Estimates, from a fitted model

Columns: ML-estimated Debye temperature θ_D [kelvins]; ML-estimated melting point [K]; ML-estimated atomic volume [Å³/atom]; ML-estimated shear modulus [GPa]; ML-estimated heat of formation [eV/atom]
ScGeTe3 | 190, 1100, 29.9, 17.2, -0.75
Cu(NiSe)2 | 260, 1100, 15.64, 32.1, -0.30
KZn2S3 | 270, 1300, 22.8, 19.4, -1.12
BaAs2Al7.65In1.35 | 300, 1100, 21.9, 31.7, -0.29
ZrCoP | 530, 2100, 13.98, 115, -1.19
Hf2Cu3C4 | 400, 1800, 11.52, 86, -0.18
Ba0.85As12Ir3.92Rh0.08 | 310, 1700, 19.01, 74, -0.55
Hf2.6Sn0.4Ni2 | 290, 1800, 17.00, 66, -0.57
Zr0.75Re0.25B2 | 740, 3000, 9.78, 205, -0.84
Mn3Zn2C2H8O10 | 400, 880, 9.90, 24.7, -1.39
CoBr | 170, 900, 21.9, 11.9, -0.48
Na2Pd3P | 240, 1100, 17.09, 30.1, -0.53
La11Pd4Si9 | 260, 1600, 24.9, 34.1, -0.91
NbSe0.38S1.62 | 270, 1500, 20.0, 29.1, -1.16
Cs0.85Au0.15 | 48, 380, 90.8, 1.12, -0.11
Ta0.94TiNbMo0.06 | 230, 2000, 17.94, 39.5, -0.03
VSi1.2P0.8 | 690, 1800, 13.42, 116, -0.57
ZrNi2Ge | 340, 1700, 14.10, 61, -0.70
Cd0.792Mg0.088Co2.01Sb | 290, 1200, 15.97, 52, -0.07
GeSb | 220, 720, 26.3, 23.7, -0.02
MgPd1.25Sb0.97Eu0.03 (F-43m, #216) | 260, 1300, 19.26, 35.7, -0.70
Ba2Li3NbAs4 | 250, 1500, 24.6, 24.3, -0.97
Nb0.8Co0.85Ni0.15Rh | 420, 1600, 13.69, 104, -0.31
Ca9Dy4Ge5 | 280, 1600, 28.7, 28.1, -0.63